| formula | symmetry | functional | hole mass [m_e] |
|---|---|---|---|
| C14H7N4O12K | P-1 | ML-r²SCAN+rVV10 | 13.1 |